Estimated by a model fitted to DFT

diamond cubic Si [Fd-3m, cubic], In_Si–N_i center
functional: estimated DFT-HSE06
E_bind (energy released on pairing) for In_Si^1- + N_i^0 -> (In_Si-N_i)^1-: 0.47 eV